Ga14Cu2Bi8Te9Se2 [No. 160] / ML-r²SCAN / intraband plasma energy at the r2SCAN level 0.77 eV
Ta8Ti2NiW2 [No. 164] / ML-r²SCAN / ωp 3.62 eV
ordered U3Si1.5Ge0.5C2 [No. 139] / ML-r²SCAN / ωp 1.53 eV
Ni2PSe3 [P-3m1] / ML-r²SCAN+rVV10 / ωp 3.15 eV
Sr4Mg3Sc8In15 [P4/mmm] / ML-r²SCAN / ωp 2.98 eV
BaPt2Sn [No. 194] / ML-r²SCAN / ωp 5.18 eV
Pt6Sn5 [No. 15] / ML-r²SCAN / ωp 3.74 eV
La3W2UN6 [No. 12] / ML-r²SCAN / ωp 2.40 eV
Au2HfGa2 [No. 139] / ML-r²SCAN / ωp 5.48 eV
ErRhGe [Pnma] / ML-r²SCAN / ωp 3.09 eV
Ho2HfZn3Tc4 [No. 194] / ML-r²SCAN / ωp 3.04 eV
BaNiPdGa [No. 21] / ML-r²SCAN / ωp 3.99 eV
Mg2Ir3Rh [No. 194] / ML-r²SCAN / ωp 4.26 eV
Ti3Al21Co19Au7 [No. 59] / ML-r²SCAN / ωp 2.55 eV
V4Zn2Cu4SnTe12 [No. 12] / ML-r²SCAN / ωp 0.95 eV
TiCrGeC [P-3m1] / ML-r²SCAN / ωp 3.08 eV